Surrogate-model predictions

compound & space group & system & functional & fixed-charge binding energy for Pd_Si(-1) + Cu_i(+1) → Pd_Si–Cu_i(0) [eV] \\
\hline
diamond cubic Si & Fd-3m & Pd_Si-Cu_i complex & ML-predicted HSE06 & 0.87 \\